Neural-network predictions for real and hypothetical materials (not calculations)

Compound  Method  Remark  Separation work [J m⁻²]
hexagonal InN(0001)A/pyrochlore La2Zr2O7(110) interface  ML-r2SCAN+rVV10  this method failed a lab check  1.36